Surrogate-model predictions for possibly hypothetical materials (not calculations)

Cl3InSn (space group No. 185) by ML-r2SCAN+rVV10 => bulk modulus B0 14.6 GPa
Al2As(001) surface (space group No. 62) by ML-DFT-r2SCAN => γ_surf 0.55 J/m2
amorphous phosphorus-tellurium-selenium (33 at.% P, 25 at.% Te and 42 at.% Se) by ML-r2SCAN+rVV10 (remark: a learned potential made the glass) => mass density (ρ) 4.27 g cm⁻³
GeMgPbS4 (space group No. 82), native Ge interstitial by ML-DFT-HSE06 (remark: further charges may be stable) => transition level ε(0/+) measured from the VBM 1.77 eV